1. glassy Ge0.54Si0.03S0.43: ML-r2SCAN+rVV10 (remark: a learned potential made the glass) E 43.2 GPa